# Neural-network predictions for real and hypothetical materials (not simulated directly)

A Pt dopant on a Sc site in Sc$_{2}$TeS$_{2}$ in No. 160 (Δμ at the growth limit of lowest defect ΔH$_{f}$) was studied in ML-r2SCAN+rVV10 with HSE06 band edges (remark: further charges may be stable), where its formation energy with Fermi level in mid gap equals 1.6 eV.